Surrogate-model predictions

At the ML-r2SCAN+rVV10 level, Pnma ZrGe(010) with a P63/mcm Ti5Si3(10-11) overlayer shows an ideal work of separation (W_sep) of 3.17 J m-2.

According to ML-r2SCAN+rVV10, Fm-3m Pd(110) with a P63/mmc PtSn(10-11) overlayer has an ideal work of separation (W_sep) of 3.42 J m-2.